Machine-learning estimates, not calculations

ML-predicted r2SCAN+rVV10 predicts that a tantalum nitride (10-10) [P-6m2]/BaMg2Sb2(0001) junction (remark: this method failed a lab check: work of separation) has a W_sep of 0.79 J/m^2.